ML estimates for known or invented materials (not calculations)

Crystal  Symmetry  Case  Method  Remark  Result
Mo2AgY2Ca2NaO12  Cc  -  ML-DFT-HSE06  -  estimated bandgap 2.86 eV
C7H9N2NaO6  P-1  -  ML-r²SCAN+rVV10  -  estimated bandgap 2.47 eV
TiAg2Rb2Te4  C222  -  ML-r²SCAN+rVV10  -  me* 1.01 mₑ
palladium diantimonide (PdSb2)  Pnnm  -  ML-DFT-r2SCAN  -  ωp 4.37 eV
CdCaGe2N4  I-4  -  ML-DFT-r2SCAN  -  ΔHf -0.38 eV atom⁻¹
Hf2SiN  R-3m  (10-14) facet  ML-RPBE  -  energy of carbon adsorption with the revised Perdew–Burke–Ernzerhof (RPBE) functional 2.15 eV
amorphous Mo91Bi9 oxide  -  -  ML-r²SCAN with HSE06's shift  a learned potential made the glass; this method failed a lab check  estimated Tauc gap 3.89 eV
Li3Sb(110) covered by NiSi(001)  -  -  ML-r²SCAN+rVV10  this method failed a lab check  work of separation (WoS) 1.46 J m⁻²
Ta63C26N11 glass (at.%, 1.921 g/cm3)  -  -  ML-DFT-r2SCAN  a learned potential made the glass  dielectric constant κ (static) 16.9
ZnCa2Sb2  I-42d  (102) facet  ML-DFT-r2SCAN  -  surface energy σ 0.63 J m⁻²
ordered Rb0.25K0.75NO3  R32  -  ML-DFT-r2SCAN  -  hole effective mass 22.3 mₑ
beta-BaHfP2O8  -  -  ML-r²SCANh  -  static dielectric constant 12.6
Pt3Ga on top of Ga2AsSb(110)  -  -  ML-r²SCAN with HSE06 band edges  this method failed a lab check  Schottky barrier Φn 0.22 eV
Au(100) covered by Pt(100)  -  -  ML-r²SCAN+rVV10  this method failed a lab check  work of separation (WoS) 3.47 J m⁻²
Pt6Ni3InV3  P6/mmm  -  ML-DFT-r2SCAN  -  ωp 2.70 eV
MnBa2Sb2O8  C2/c  (100) facet, from the bulk band edges  ML-DFT-HSE06  -  ionization energy 4.37 eV
Si0.89Al0.11O1.14N0.54 glass  -  -  an ML model of a learned potential  -  dens. 2.59 g/cm³
C10S2Cl6  Pc  at T = 300 K  ML-r²SCAN+rVV10  -  lattice contribution to thermal conductivity in the isotopically pure limit 1.26 W/m·K
Sn6OI4  P21/c  -  ML-r²SCAN+D4  -  ΔHf -0.49 eV atom⁻¹
Ta4SbAuSe4  P21/m  -  ML-r²SCAN+rVV10  -  ωp 1.99 eV
MgAs2P2  P41212  -  ML-r²SCAN+rVV10  -  ΔHf -0.34 eV atom⁻¹
amorphous Ta47Al37Hf16 oxide  -  -  ML-r²SCAN+rVV10  a learned potential made the glass  dens. 6.74 g/cm³
monolayer MoSe2 supported on TiSe2  -  -  ML-r²SCAN+rVV10  -  ideal work of separation (unrelaxed) 0.28 J m⁻²
In0.9375Al0.0625As0.75Sb0.25/In0.5Ga0.5As0.5Sb0.5 heterojunction on a (001) AlSb substrate  -  -  ML-HSE06 + spin-orbit coupling  this method failed a lab check  valence band discontinuity ΔEv (positive if higher in the first layer) -0.16 eV
ordered Sn0.25Ge0.75Po  Pm-3m  (210) facet  ML-r²SCAN+rVV10  -  surface energy σ 0.42 J m⁻²
CdBa2As2  Pmmn  (101) facet, from the bulk band edges  ML-DFT-r2SCAN  -  ionization energy 2.73 eV
CuPO4  Cc  (021) facet  ML-r²SCAN+rVV10  -  surface energy σ 0.82 J m⁻²
elemental magnesium (Mg)  Im-3m  (100) facet  ML-DFT-r2SCAN  -  work function 3.54 eV
Al2O3-La2O3 glass (molar ratio 75:25)  -  -  ML-r²SCAN with HSE06's shift  a learned potential made the glass; this method failed a lab check  estimated Tauc gap 6.12 eV
Ba2LaInSe5  Cmc21  neutral Ba vacancy, Ba-rich  ML-DFT-r2SCAN  -  energy of formation 7.09 eV
Pb(001)–HfGeO4(001) interface  -  -  ML-r²SCAN+rVV10 with HSE06 band edges  -  Schottky barrier Φn 1.43 eV
Sn2AuP3  Cc  -  ML-DFT-r2SCAN  -  ωp 0.79 eV